Estimates for ideal, clean interfaces

surrogate r²SCAN+rVV10 predicts that a Pm3̄m TbMg(100)/F4̄3m SiC(100) junction (remark: this method failed a lab check: work of separation) has a W_sep of 4.35 J/m2. surrogate r²SCAN+rVV10 gives Pb(001)/Li₃PO₄(010) (lithiophosphate type) (remark: this method failed a lab check: a work of adhesion's change between two substrates) a W_sep of 0.32 J/m2. surrogate r²SCAN+rVV10 predicts that Fm-3m ZrN(100) on Fm-3m PtSn2(110) has a W_sep of 1.58 J/m2. surrogate r²SCAN+rVV10 gives a C2/c V₂Se₉(110)/Pnnm InS(101) junction a W_sep of 0.36 J/m2. surrogate r²SCAN+rVV10 predicts that Im-3m Cs(100) on Fm-3m ZrO2(111) (remark: this method failed a lab check: work of separation) has a W_sep of 0.58 J/m2. surrogate r²SCAN+rVV10 predicts that a F4̄3m NiMnSb(110)/P4/nmm TaMoN(001) junction has a W_sep of 1.84 J/m2. surrogate r²SCAN+rVV10 gives a Pbcn V₂C(110)/Fm3̄m ZrC(100) junction a W_sep of 3.38 J/m2. surrogate r²SCAN+rVV10 predicts that an Im3̄m Cs(110)/Fm3̄m Cu(111) junction has a W_sep of 0.96 J/m2.